# Neural-network predictions for possibly hypothetical materials

compound; symmetry; case; theory; remark; result
F3NaPb(11-20) surface; R3c, no. 161; -; ML-r2SCAN; -; ionisation energy 6.83 eV
Cu2NiPd3(0001) surface; P-3m1, no. 164; -; ML-RPBE; -; OOH adsorption energy (RPBE) 4.06 eV
YCu2 on F-terminated diamond (111); -; -; ML-r2SCAN with HSE06 band edges; this method failed a lab check; n-type Schottky barrier 0.39 eV
Ge3LaZr; I4mm, no. 107; Ge–Zr antisite pair, charge: 0; ML-r2SCAN; -; antisite pair formation energy (nearby sites) 2.60 eV
Ba2ClO3Sc(1 0 0) surface; C2/m, no. 12; -; ML-r2SCAN+rVV10; -; ionisation energy 5.22 eV
As2BaGe2; P4_2mc, no. 105; O_As defect, in the growth that favours it most; ML-r2SCAN+rVV10 with HSE06 band edges; further charges may be stable; formation energy (EF = Eg/2) 1.93 eV
Ta2MoS6 (2L); -; -; ML-r2SCAN+rVV10; this method failed a lab check; separation energy per unit area 0.368 J/m2
CaGe5P6Se18; Pc, no. 7; -; ML-r2SCAN+rVV10; -; estimated band gap Eg 1.80 eV
CaSn2O5; P-1; -; ML-HSE06; -; electronic dielectric constant 3.63
AlFeS3; Pna2_1, no. 33; -; ML-r2SCAN+U and HSE06; -; electronic dielectric constant 6.57
CeS4SiTl(0 1 1) surface; P-1, no. 2; from the bulk band edges; ML-r2SCAN+rVV10; -; ionisation energy 4.72 eV
AuBe; Cmcm; -; ML-PBEsol; -; bulk modulus B 147 GPa
B4NiU; I4/mmm, no. 139; -; ML-r2SCAN; -; plasma energy 1.78 eV
amorphous SiO2/HfO2 with an oxide layer of 50% Sc and 50% Zr; -; -; ML-r2SCAN; "a learned potential made the glass; this method failed a lab check; the HfO2 is largely crystalline"; ΔVth -0.088 V
CrS2Sc(10-10) surface; P6_3/mmc, no. 194; -; ML-r2SCAN+rVV10; -; surface formation energy 0.98 J/m2
As3BO12Tb2; P-1, no. 2; -; ML-r2SCAN; -; average lattice thermal conductivity κL at 300 K without isotope scattering (Boltzmann transport equation, r2SCAN) 3.4 W m⁻¹ K⁻¹
HfInNbO6; P312, no. 149; temperature: 300; ML-r2SCAN; -; average lattice thermal conductivity κL at 300 K without isotope scattering (Boltzmann transport equation, r2SCAN) 7.0 W m⁻¹ K⁻¹
BaZnCu2SnO8; Cmce; Sn and Cu on each other's sites, charge: 0; ML-r2SCAN; -; antisite pair formation energy (nearby sites) 0.97 eV
CoGa2Ni(1 0 0) surface; P4/mmm, no. 123; -; ML-r2SCAN; -; adsorption energy E_ads of H at the r2SCAN level -0.47 eV
amorphous Nb72Zr20La8 oxide; -; -; ML-r2SCAN+rVV10; a learned potential made the glass; formation energy E_f -3.08 eV atom⁻¹
Ag3O6Sc; Cmmm, no. 65; -; ML-r2SCAN and HSE06; -; ε(0) 17.7
amorphous Li62Fe23Zr10Al5 oxide; -; -; ML-r2SCAN+rVV10; a learned potential made the glass; formation energy E_f -2.49 eV atom⁻¹
a-SiO2/(Eu,Ce)Ox/a-HfO2 (Eu:Ce = 75:25 in the interlayer); -; -; ML-r2SCAN; "a learned potential made the glass; this method failed a lab check; the HfO2 is largely crystalline"; ΔVth -0.434 V
amorphous SiO2/HfO2 with an oxide layer of 75% Sr and 25% Sm; -; -; ML-r2SCAN; "a learned potential made the glass; this method failed a lab check; the HfO2 is largely crystalline"; ΔVth -1.026 V
Cl4LiTl; I-4, no. 82; -; ML-r2SCAN; -; high-frequency dielectric constant ε∞ (r2SCAN) 3.03
KLaMgO6Te(1 0 2) surface; I-4, no. 82; -; ML-r2SCAN; -; surface formation energy 1.20 J/m2
cubic GaP (110)/cubic SrTiO3 (100) heterojunction; -; -; ML-r2SCAN+rVV10 with HSE06 band edges; -; valence-band offset (film minus the substrate) 2.18 eV
orthorhombic Y3Ge4 (001) on chalcopyrite CuBS2 (101); -; -; ML-r2SCAN+rVV10; this method failed a lab check; work of separation per unit area 1.68 J/m2
O8P2RbSb; Pmmm, no. 47; -; ML-r2SCAN; -; enthalpy of formation -2.16 eV atom⁻¹
MgO6Ta2(1 1 0) surface; P2_1/c, no. 14; -; ML-r2SCAN; -; ionisation energy 7.65 eV
KMnSeO3·2H2O; P1, no. 1; -; ML-r2SCAN; -; electron effective mass m* 7.1 mₑ
FePtP6; P2/c; -; ML-r2SCAN; -; bulk modulus B 159 GPa